## SbP₃Se₃S₃ in P2₁2₁2
ML-DFT (r2SCAN) results
electronic band gap at the r2SCAN level without SOC: 1.95 eV